Properties predicted by machine learning for known or invented materials (not simulated directly)

Si–Al–O–N glass (28.4 at.% Si, 10.5 at.% Al, 38.5 at.% O and 22.6 at.% N)
functional: ML-r2SCAN with HSE06's shift
remark: a learned potential made the glass; this method failed a lab check
predicted Tauc band gap: 5.4 eV